Estimated by a model fitted to DFT

Calculations on Fm-3m PtSn2(110) on I41/amd HfSiO4(101) with ML-estimated r2SCAN+rVV10 (remark: this method failed a lab check: work of separation) yield a W$_{sep}$ of 0.88 J/m².
With ML-estimated r2SCAN+rVV10, we obtain for cubic Ti$_{3}$InN(111)/cubic YRh$_{2}$(111) a W$_{sep}$ of 3.32 J/m².
With ML-estimated r2SCAN+rVV10, we obtain for cubic Mo(110)/orthorhombic K$_{2}$SO$_{4}$(001) (remark: this method failed a lab check: work of separation) a W$_{sep}$ of 0.49 J/m².
Calculations on orthorhombic CdP$_{2}$(100)/orthorhombic GdGaO$_{3}$(100) with ML-estimated r2SCAN+rVV10 yield a W$_{sep}$ of 0.93 J/m².
With ML-estimated r2SCAN+rVV10, we obtain for Fm-3m TiN(100) on Cmcm LaRh(010) a W$_{sep}$ of 1.21 J/m².
Calculations on cubic LaCd(110)/trigonal Ho$_{2}$O$_{2}$Se(01$\bar{1}$1) with ML-estimated r2SCAN+rVV10 (remark: this method failed a lab check: work of separation) yield a W$_{sep}$ of 1.5 J/m².
Calculations on P-62m TaN(10-10) on P6/mmm TaB2(10-11) with ML-estimated r2SCAN+rVV10 yield a W$_{sep}$ of 3.06 J/m².
Calculations on tetragonal CuAlTe$_{2}$(001)/rhombohedral MoS$_{2}$(0001) with ML-estimated r2SCAN+rVV10 yield a W$_{sep}$ of 0.2 J/m².
With ML-estimated r2SCAN+rVV10, we obtain for hexagonal Hf(0001)/rhombohedral Bi$_{3}$Se$_{4}$(0001) a W$_{sep}$ of 3.31 J/m².
Calculations on Pm-3m TbMg(110) on Pna21 MgGeN2(100) with ML-estimated r2SCAN+rVV10 (remark: this method failed a lab check: work of separation) yield a W$_{sep}$ of 2.34 J/m².
Calculations on trigonal Co$_{2}$AlSi$_{2}$(01$\bar{1}$1)/cubic AlAs(110) with ML-estimated r2SCAN+rVV10 (remark: this method failed a lab check: work of separation) yield a W$_{sep}$ of 1.82 J/m².
With ML-estimated r2SCAN+rVV10, we obtain for I4/mcm V5Si3(100) on I4/mmm Ba2ZnN2(001) (remark: this method failed a lab check: work of separation) a W$_{sep}$ of 2.32 J/m².